Rough figures, taken from calculations and perturbed at random.

In approximate HSE, the highest transition state energy for dopant hopping associated with Ti-vacancy-assisted migration of Ti-site Sc in anatase TiO₂ (I4₁/amd, 5- charge state) (remark: The guest and the vacancy have formal charges of one sign, so they may repel, and be kept together only by the definition) is about 2.75 eV.
If you need the highest transition state energy for dopant hopping for Ga-vacancy-assisted migration of Ga-site Sn in wurtzite GaN (P6₃mc, 2- charge state), approximate HSE gives 1.94 eV.
[approximate r²SCAN] The highest transition state energy for dopant hopping for Ti-vacancy-assisted migration of Ti-site Al in rock-salt TiN (Fm3̄m) (remark: The lowest form has the vacancy as far from the guest as the definition allows, so they may repel, and be kept together only by the definition) is 2.1 eV.
The approximate r²SCAN prediction for the highest transition state energy for dopant hopping of Ta-vacancy-assisted migration of Ta-site In in rock-salt TaC (Fm3̄m) is about 1.43 eV.
Next is Zn-vacancy-assisted migration of Zn-site In in wurtzite ZnO (P6₃mc, 1- charge state), where approximate HSE puts the highest transition state energy for dopant hopping at about 0.1 eV.
For O-vacancy-assisted migration of O-site F in α-quartz GeO₂ (P3₁21, 1+ charge state), the highest transition state energy for dopant hopping at the approximate HSE level of theory is about 2.7 eV.
The table lists the approximate r²SCAN highest transition state energy for dopant hopping for Sn migration by the vacancy mechanism in HfO2 (Pca21, polar orthorhombic, on Hf's site, paired with a vacancy of Hf, charge -4) (remark: The r2SCAN search in the smaller supercell gave a path whose top lies 0.5 eV above this path's highest saddle in that same cell; The r2SCAN search in 96 sites also met a path whose top is at only about 2.2 eV) as about 2.55 eV.
Question: For Ni-vacancy-assisted migration of Ni-site Mo in fluorite-type NiSi₂ (Fm3̄m) (remark: In r2SCAN the search met a form with two or more host atoms on other elements' sites, 2.7 eV under the path's top; The r2SCAN search in 96 sites also met a path whose top is at only about 2.5 eV), what is the highest transition state energy for dopant hopping in approximate r²SCAN? Answer: about 3.1 eV.
For N-vacancy-assisted migration of N-site O in zinc-blende BN (F4̄3m, 2+ charge state) (remark: The guest and the vacancy have formal charges of one sign, so they may repel, and be kept together only by the definition), the highest transition state energy for dopant hopping expected from approximate r²SCAN is about 5.92 eV.
Property: highest transition state energy for dopant hopping; system: C migration by the vacancy mechanism in HfO2 (P21/c, monoclinic, on O's site, paired with a vacancy of O, charge 0); approximate HSE value: 2.81 eV.
System: Ta-vacancy-assisted migration of Ta-site Ga in rock-salt TaC (Fm3̄m) (remark: The lowest form has the vacancy as far from the guest as the definition allows, so they may repel, and be kept together only by the definition); functional: approximate r²SCAN; highest transition state energy for dopant hopping: 0.75 eV.
As for Mg-vacancy-assisted migration of Mg-site Sn in rock-salt MgO (Fm3̄m, neutral charge state), the highest transition state energy for dopant hopping with approximate r²SCAN comes out at 3.53 eV.
The highest transition state energy for dopant hopping that approximate HSE assigns to N migration by the vacancy mechanism in TiO2 (I41/amd, anatase, on O's site, paired with a vacancy of O, charge +1) (remark: The lowest form's or the saddle's largest moves, in the smaller cell and then in HSE06, add up to over 0.8 Å, so HSE06's value is less sure) is about 0.85 eV.
For Ti migration by the vacancy mechanism in HfO2 (Pca21, polar orthorhombic, on Hf's site, paired with a vacancy of Hf, charge -4), the approximate r²SCAN highest transition state energy for dopant hopping is about 2.01 eV.
The highest transition state energy for dopant hopping obtained with approximate r²SCAN for Zn-vacancy-assisted migration of Zn-site In in zinc-blende ZnTe (F4̄3m, 1- charge state) is 1.41 eV.
Method: approximate r²SCAN; property: highest transition state energy for dopant hopping; structure: C-vacancy-assisted migration of C-site Bi in diamond-cubic C (Fd3̄m, 1- charge state) (remark: r2SCAN's barrier changed by -0.99 eV from the smaller supercell to the larger, so it may not be converged in the cell's size); value: 10.17 eV.
For reference, the approximate HSE highest transition state energy for dopant hopping for Sn-vacancy-assisted migration of Sn-site Al in rutile SnO₂ (P4₂/mnm, 5- charge state) (remark: The guest and the vacancy have formal charges of one sign, so they may repel, and be kept together only by the definition) is 1.8 eV.
The short answer is that the approximate r²SCAN highest transition state energy for dopant hopping for O migration by the vacancy mechanism in Si (Fd-3m, diamond-cubic, on Si's site, paired with a vacancy of Si, charge -1, unpaired electrons: 1) (remark: The program warned of excitonic_instability at the lowest form or on the highest hop, so an electronic state may not be the lowest; In HSE06 the form with 3 unpaired electrons is 0.09 eV lower, and its own barrier is 2.28 eV) is about 1.32 eV.
